Estimated by a model fitted to DFT

When the Y_Zr substitutional defect as a nearest neighbour of a single Cu atom replacing Zr in monoclinic ZrO2 in P21/c is calculated with estimated HSE06, the binding energy, neutral complex from neutral partners is 1.15 eV.

We ran ML-HSE06 on a N_i interstitial next to a Ni atom at an interstitial site in w-AlN (remark: shallow levels aren't counted) and found that its ε(+2/+1) above the valence band maximum is 1.01 eV.

When Ba on Si's site next to Lu on Si's site in Si2N2O in Cmc21 is calculated with surrogate HSE06, the binding energy (positive if they attract) (Ba_Si(0) + Lu_Si(-1) → Ba_Si–Lu_Si(-1)) is 1.07 eV.

We ran estimated r2SCAN on migration of interstitial platinum in GeO2 in P42/mnm (rutile, charge +2) and found that its activation energy for migration is 1.27 eV.

We ran estimated HSE06 on S on O's site next to interstitial Cu in tetragonal SrTiO3 and found that its binding energy with the Fermi level at mid-gap is 0.22 eV.

When Co migration by the interstitial mechanism in MgO in Fm-3m (rock-salt, charge +2) is calculated with ML-r2SCAN, the migration barrier is 0.58 eV.

When the C_Ga-Ca_Ga complex in wurtzite GaN in P63mc is calculated with estimated HSE06 (remark: shallow levels aren't counted), the (+1/0) level measured from the valence band maximum is 0.83 eV.

When interstitial Li adjacent to W occupying one Ge site in diamond-cubic Ge in Fd-3m is calculated with surrogate HSE06 (remark: shallow levels aren't counted), the CBM-referenced depth of ε(+2/+1) is 0.59 eV.

We ran ML-predicted HSE06 on the nearest-neighbour pair of Ti on the C sublattice and the C monovacancy in diamond and found that its binding energy (positive if they attract) (Ti_C(0) + v_C(+1) → Ti_C–v_C(+1)) is 6.93 eV.

We ran ML-predicted r2SCAN on interstitial S atoms in charge state +2 in litharge-type SnO and found that its hopping barrier for long-range diffusion is 1.06 eV.

When the H_i defect and substitutional C on the Te site side by side in zinc-blende CdTe in F-43m is calculated with estimated HSE06 (remark: shallow levels aren't counted), the ε(+1/-1) − E_V is 0.21 eV.

When the Lu_Hf-Mg_Hf complex in monoclinic HfO2 in P21/c is calculated with ML-HSE06 (remark: shallow levels aren't counted), the energy of the +1/0 transition above the valence band top is 0.51 eV.

We ran surrogate HSE06 on a nearest-neighbor pair of Pd replacing a Si atom and a Bi_Si substitution in diamond cubic Si in Fd-3m and found that its binding energy (positive if they attract) (Bi_Si(+1) + Pd_Si(-1) → Bi_Si–Pd_Si(0)) is 0.57 eV.

We ran ML-HSE06 on a complex of a N atom occupying an O site and Ta on the Ga site in β-Ga2O3 and found that its fixed-charge binding energy (q = 0) is 0.62 eV.

When a nearest-neighbor pair of substitutional zirconium on the indium sublattice and a Zr_In substitution in CuAu-I ordered InGaAs2 in P-4m2 (an ordered alloy) is calculated with estimated HSE06, the reaction energy gain for Zr_In(+1) + Zr_In(+1) → Zr_In–Zr_In(+2) is -0.25 eV.

When the Si-on-Zn substitution adjacent to the Sc_Zn substitutional defect in zinc-blende ZnS in F-43m is calculated with ML-HSE06, the binding energy (positive if they attract) (Sc_Zn(+1) + Si_Zn(+2) → Sc_Zn–Si_Zn(+3)) is -0.69 eV.